Properties predicted by machine learning for known or invented materials (not calculations):

amorphous Zn47Si34In12As7 oxide by ML-DFT-r2SCAN (remark: a learned potential made the glass) -> ε<sub>s</sub> 9.2
LiTaO<sub>3</sub> (11-20)/AgAlSe<sub>2</sub> (101) junction by ML-r²SCAN+rVV10 (remark: this method failed a lab check) -> ideal work of separation (W<sub>sep</sub>) 1.13 J m-2
ZnSbCl7 (P-1) by ML-r²SCAN+rVV10 -> valence-band hole effective mass 6.1 mₑ
orthorhombic SrAl<sub>2</sub>H<sub>6</sub> (Cmmm), (111) face by ML-DFT-r2SCAN -> E<sub>surf</sub> 0.43 J m-2
amorphous Si<sub>0.7</sub>Dy<sub>0.3</sub>O<sub>1.35</sub>N<sub>0.34</sub> deposited on 4H-SiC by ML-r²SCAN with hybrid band edges (remark: a learned potential made the glass; this method failed a lab check; 4f levels left out) -> conduction-band offset ΔE<sub>c</sub> (barrier for electrons) 1.88 eV
hexagonal Cu<sub>3</sub>BiZr<sub>2</sub>O<sub>9</sub> (P6<sub>3</sub>/m) by ML-DFT-r2SCAN -> bulk modulus B 161 GPa
Cu2Mo3Te4 (P-1), (100) surface by ML-DFT-r2SCAN -> work function φ 4.85 eV
monoclinic TiS<sub>3</sub> (titanium trisulfide) (P2<sub>1</sub>/m), point defect N<sub>S</sub> by ML-DD-RSH-CAM (remark: further charges may be stable) -> (0/+1) CTL above the VBM 0.12 eV
tetragonal Zr<sub>2</sub>CoAg (P4/mmm) by ML-DFT-r2SCAN -> unscreened plasma frequency 3.69 eV
rhombohedral ErKO<sub>2</sub> (R-3m) by ML-DFT-r2SCAN -> average LTC at 300 K excluding isotope scattering, from r2SCAN Boltzmann transport calculations 9.8 W/(m·K)
Na(110) on Co-ended CoSi(111) (FeSi structure) by ML-r²SCAN+rVV10 (remark: this method failed a lab check) -> separation work 1.56 J m-2
Cu (111)–Li<sub>2</sub>O (111) interface by ML-r²SCAN+rVV10 with HSE06 band edges -> E<sub>c</sub> − E<sub>F</sub> at the interface 5.14 eV